Estimated by a model fitted to DFT

surrogate HSE06 gives the nearest-neighbour pair of the Co interstitial and Na occupying one Si site in Si2N2O (Cmc21) a binding energy of the complex formed via Na_Si(-3) + Co_i(+1) → Na_Si–Co_i(-2) of 3.12 eV.
surrogate HSE06 predicts that the interstitial Nb atom in the +3 charge state in silicon has a migration energy of 1.73 eV.
ML-estimated HSE06 predicts that the first-neighbour pair formed by a single Ba atom replacing Zr and substitutional Ti on the Hf site in Hf0.5Zr0.5O2 in hafnia's polar orthorhombic form, with Hf and Zr in alternate (001) planes has a binding energy (positive if they attract) (Fermi level at the host's own trapped hole's level) of 0.4 eV.
ML-estimated HSE06 predicts that P on Hf's site next to Y on Hf's site in monoclinic HfO2 (P21/c) has a binding energy (positive if they attract) (P_Hf(-1) + Y_Hf(-1) → P_Hf–Y_Hf(-2)) of 0.08 eV.
ML-predicted r2SCAN predicts that vanadium hopping between interstitial positions in rhombohedral AlLaO3 (R-3c) (neutral) has a migration barrier of 1.65 eV.
surrogate HSE06 predicts that a complex of Ti at a site normally held by Zn and a single Cl interstitial at nearest-neighbour separation in wurtzite ZnO (P63mc) has a neutral-state association energy of 0.07 eV.
surrogate HSE06 gives a complex of C on the Si site and a Be_i interstitial in α-quartz SiO2 a binding energy for E_F pinned at mid-gap of 0.95 eV.
ML-predicted r2SCAN gives Zr_Si with a neighbouring V_Si in the +2 charge state in SiC (P63mc) (4H) a kinetic barrier to long-range diffusion of 5.45 eV.
ML-predicted HSE06 predicts that sodium at a zirconium site beside a F_O substitution in monoclinic ZrO2 (P21/c) has a pair binding energy for a Fermi level at mid-gap of 1.23 eV.
surrogate HSE06 predicts that a complex of Mn substituting for Ga and substitutional Mn on the Ga site at nearest-neighbour separation in wurtzite GaN (P63mc) has a binding energy (positive if they attract) (Mn_Ga(0) + Mn_Ga(+1) → Mn_Ga–Mn_Ga(+1)) of 0.55 eV.
surrogate HSE06 predicts that S occupying one C site next to Te on the C sublattice in diamond has a binding energy for all-neutral constituents of 2.71 eV.
surrogate r2SCAN gives Zr(i) in the +1 charge state in BAs (zinc-blende) a migration enthalpy of 3.01 eV.
ML-estimated r2SCAN predicts that hafnium migration by the vacancy mechanism in Y2O3 (Ia-3) (bixbyite, on Y's site, paired with a vacancy of Y, charge -2) has an energy barrier for diffusion (excluding formation) of 3.15 eV.
ML-estimated HSE06 gives Ti on the Ga site beside a B atom occupying a Ga site in zinc-blende GaAs a stabilization energy of the pair in B_Ga(0) + Ti_Ga(0) → B_Ga–Ti_Ga(0) of 0.04 eV.
ML-HSE06 predicts that Cu on Al's site next to interstitial Co in θ-Al2O3 (C2/m) has a binding energy (positive if they attract) (Cu_Al(0) + Co_i(+2) → Cu_Al–Co_i(+2)) of 0.66 eV.
surrogate HSE06 gives Lu on In's site next to Mg on In's site in InGaZnO4 (P2/m) (an ordered alloy) a binding energy (positive if they attract) (between neutral defects) of 0.13 eV.